crystal & theory & remark & formation energy [eV/atom] \\
\hline
amorphous Ge₃₀Se₃₈Si₈Te₂₄ & ML-r²SCAN+D3 & a learned potential made the glass & -0.12 \\
amorphous Ge12Sb6Te75As7 & ML-r²SCAN+D3 & a learned potential made the glass & 0.07 \\
amorphous Sb92Ti8 oxide & ML-DFT-r2SCAN & a learned potential made the glass & -1.84 \\
amorphous Al₂O₃-SiO₂-MgO (23.6 mol% SiO₂ and 18.9 mol% MgO, balance Al₂O₃) & ML-DFT-r2SCAN & a learned potential made the glass & -3.06 \\
amorphous As₂₁Sb₁₀Se₆₉ & ML-r²SCAN+D3 & a learned potential made the glass & -0.02 \\
amorphous Si₀.₈Sc₀.₂OxNy (N/(N+O) = 0.28) & ML-DFT-r2SCAN & a learned potential made the glass & -2.46 \\
amorphous Ge₄₈Te₅₂ & ML-r²SCAN+D3 & a learned potential made the glass & 0.05 \\
amorphous Ga₁₀Se₃₀Si₃₃Te₂₇ & ML-r²SCAN+D3 & a learned potential made the glass & -0.21 \\